Approximate values: calculated results with some random noise added.

Entry for the (V_Al–F_O) defect complex in rhombohedral LaAlO3 (#167) (remark: the host may rearrange around F_O–v_Al(+1)): approximate HSE06 ε(+1/-2) − Ev = about 0.91 eV.
The approximate PBE0 ε(+4/+2) − Ev for the (V_In–N_O) defect complex in InGaZnO4 (#10, atomically ordered alloy) (remark: N_O–v_In(+4) may not be converged; N_O–v_In(+2) may not be converged) is 1.53 eV.
Going by approximate PBE0, the ε(+2/+1) − Ev for the (V_Al–Zr_Al) defect complex in AlN should be 0.17 eV.
With approximate HSE06, the acceptor ionization energy (0/-1) for the (P_Si–Mg_Si) defect complex in beta-Si3N4 (#176) is about 1.1 eV.
Based on approximate r2SCAN, the ε(+2/+1) − Ev for F on O's site next to Li on Ga's site in β-Ga2O3 (C2/m) is estimated at about -0.51 eV.
Result for the (S_N–Ca_Ga) defect complex in GaN, approximate HSE06 level, ε(+1/0) − Ev: 0.43 eV.
The approximate PBE0 number for the ε(+3/+1) − Ev of the (N_O–La_Zr) defect complex in baddeleyite (ZrO2) is 1.8 eV.
The value we adopt for the approximate PBE0 ε(0/-2) − Ev of the (Mg_B–C_B) defect complex in h-BN (remark: C_B–Mg_B(-2) has rearranged away from the named sites) is about 5.24 eV.
Approximate PBE0 | the (V_Ga–F_O) defect complex in monoclinic Ga2O3 | acceptor ionization energy (0/-1) | about 1.32 eV
Approximate PBE0 | a vacancy of Ca next to interstitial F in CaF2 (Fm-3m) (remark: the host may rearrange around v_Ca–F_i(+2); the host may rearrange around v_Ca–F_i(+1)) | ε(+2/+1) − Ev | about 0.88 eV
Using approximate HSE06, we find that the ε(-2/-3) − Ev for the (Si_Hf–La_Hf) defect complex in hafnon (HfSiO4) is 5.88 eV.
The approximate HSE06 prediction for the ε(+2/+1) − Ev of the (Y_Ge–Hf_Ge) defect complex in alpha-quartz GeO2 (#152) (remark: the host may rearrange around Hf_Ge–Y_Ge(+1); a lower state of Hf_Ge–Y_Ge(+1) may be missing; the host may rearrange around Hf_Ge–Y_Ge(+2)) is 0.86 eV.
In the case of the (N_O–Mg_Al) defect complex in alpha-Al2O3 (#167), the ε(+1/0) − Ev from approximate r2SCAN is about 0.74 eV.
Next is C on B's site next to Mg on B's site in BN (F-43m), where approximate r2SCAN puts the ε(+1/0) − Ev at 0.19 eV.
